Values estimated by a neural network for known or invented materials (not first-principles results)

When As on Se's site in MgSe2 (Pa-3) is calculated with ML-HSE06 hybrid DFT (remark: further charges may be stable), the (0/-) level relative to the valence band maximum is 1.03 eV.

When a substitutional Cr impurity at the Al site in Al3O3N (R-3m, rhombohedral) is calculated with ML-HSE06 hybrid DFT (remark: further charges may be stable), the (0/-) level relative to the valence band maximum is 4.95 eV.